Output of a DFT surrogate for known or invented materials.

| Formula | Space group | Theory | Shear modulus [GPa] |
|---|---|---|---|
| Tb3BiTe2 | Cmmm | ML-r²SCAN+rVV10 | 33.6 |